BaSr2Sc2O6 in I4mm
functional: ML-HSE06 hybrid DFT
estimated band gap: 4.22 eV

iridium ditelluride in C2
functional: ML-HSE06 hybrid DFT
estimated band gap: 0.00 eV

BBiAl2Te6 in P1
functional: ML-DD-RSH-CAM with spin-orbit coupling
estimated band gap: 1.27 eV

CsNa2GdI6 in P-43m
functional: ML-HSE06 hybrid DFT
estimated band gap: 4.08 eV

CuBe2InSe4 in P42/m
functional: ML-DD-r2SCANH with spin-orbit coupling
estimated band gap: 2.39 eV

MnZnSiSe2S2 in P63/mmc
functional: ML-HSE06 hybrid DFT
estimated band gap: 1.71 eV

CsK3Cu2As2 in Pm
functional: ML-HSE06 hybrid DFT
estimated band gap: 1.71 eV

ThCu2As2 in Pnma
functional: ML-HSE06 hybrid DFT
estimated band gap: 0.05 eV

CsMo2(NO2)F14 in Pa-3
functional: ML-HSE06 hybrid DFT
estimated band gap: 5.40 eV

NaAgSnF6 in P321
functional: ML-HSE06 hybrid DFT
estimated band gap: 4.10 eV

RbBa2ScTe4 in Cmmm
functional: ML-HSE06 hybrid DFT
estimated band gap: 1.80 eV

GdCu6O8I in Fm-3m
functional: ML-HSE06 hybrid DFT
estimated band gap: 0.00 eV

ordered ScTe0.75Se0.25 in Cmmm
functional: ML-HSE06 hybrid DFT
estimated band gap: 0.00 eV

Tl2MgSiTe4 in I-42m
functional: ML-HSE06 hybrid DFT
estimated band gap: 1.06 eV

KCuAsO4 in P21/m
functional: ML-HSE06 hybrid DFT
estimated band gap: 3.92 eV

InCuHg2Se2S2 in P3m1
functional: ML-HSE06 hybrid DFT
estimated band gap: 0.04 eV